Provenance: each value below was estimated by a machine-learned model emulating the named method, and none was calculated or measured. Some random noise has been added.

Checked the ML-estimated HSE association energy (neutral pair from neutral constituents, positive if bound) for a Ru substitutional on Be neighboring an interstitial C atom in wurtzite BeO and got about 6.17 eV.
The ML-estimated HSE data give the binding energy Eb (energy cost of separating the pair) for neutral pair from neutral constituents for F on As's site next to interstitial Ta in CuAu-I ordered InGaAs2 (P-4m2, an ordered alloy) as 1.7 eV.
The short answer is that the ML-estimated HSE complex binding energy (neutral defects, isolated defects minus complex) for the Cl-Pt pair (Clᵢ–Ptᵢ) in 4H-silicon carbide is about 2.7 eV.
The ML-estimated HSE data give the binding energy of the complex for neutral defects (positive = bound) for Be on Y's site next to F on O's site in cubic Y2O3 (Ia-3) as 5.2 eV.
In ML-estimated HSE, the pair binding energy (neutral pair from neutral constituents, isolated defects minus complex) associated with the C_O–Coᵢ center in θ-aluminum(III) oxide (C2/m, No. 12) is 4.7 eV.
